Surrogate-model predictions

We ran ML-estimated r²SCAN+rVV10 on a Nb(110) coating on ilmenite-type ZnTiO3(10−14) (remark: this method failed a lab check: a work of adhesion's change between two substrates) and found that its work of separation is 2.7 J/m². When tetragonal MoO2(101)/cubic HfMo2(110) is calculated with ML-estimated r²SCAN+rVV10, the work of separation is 4.1 J/m². When hexagonal Zr5Ge3(10-10)/tetragonal BaTiO3(110) is calculated with ML-estimated r²SCAN+rVV10 (remark: this method failed a lab check: work of separation), the work of separation is 2.6 J/m². When CuAu(101) on In2O3(01−12) (corundum structure) is calculated with ML-estimated r²SCAN+rVV10 (remark: this method failed a lab check: a work of adhesion's change between two substrates), the work of separation is 1.5 J/m². We ran ML-estimated r²SCAN+rVV10 on tetragonal Mo2N(101)/tetragonal Ti3Ge(110) and found that its work of separation is 4.4 J/m². We ran ML-estimated r²SCAN+rVV10 on cubic ZrRh3(100)/hexagonal Co(10-10) and found that its work of separation is 4.3 J/m². We ran ML-estimated r²SCAN+rVV10 on cubic NbN(100)/hexagonal Ho(0001) and found that its work of separation is 2.9 J/m². When orthorhombic FeB(210)/tetragonal BaNb4O6(100) is calculated with ML-estimated r²SCAN+rVV10, the work of separation is 3.3 J/m². When orthorhombic V3B4(001)/tetragonal V3B2(100) is calculated with ML-estimated r²SCAN+rVV10, the work of separation is 6.2 J/m². We ran ML-estimated r²SCAN+rVV10 on Cmcm NaAlF4(010) on P-3m1 SrMg2N2(0001) and found that its work of separation is 0.3 J/m². When Cmcm ScGe2(010) on Pnma LaFeO3(100) is calculated with ML-estimated r²SCAN+rVV10 (remark: this method failed a lab check: work of separation), the work of separation is 1.9 J/m². When Ca(111) on B-ended MoB2(0001) (rhombohedral MoB2 structure) is calculated with ML-estimated r²SCAN+rVV10 (remark: this method has passed no lab check, and failed one on pairs that react), the work of separation is 3.3 J/m². We ran ML-estimated r²SCAN+rVV10 on cubic Pd(110)/trigonal Rb2PtC2(10-10) (remark: this method failed a lab check: work of separation) and found that its work of separation is 0.7 J/m². We ran ML-estimated r²SCAN+rVV10 on orthorhombic Cu2CdGeS4(010)/orthorhombic CaPtO3(010) and found that its work of separation is 0.9 J/m². We ran ML-estimated r²SCAN+rVV10 on Cmcm YSi(001) on Fm-3m ThN(100) and found that its work of separation is 1.5 J/m². When trigonal AgScSe2(10-10)/monoclinic Zn2V2O7(110) is calculated with ML-estimated r²SCAN+rVV10, the work of separation is 1.1 J/m².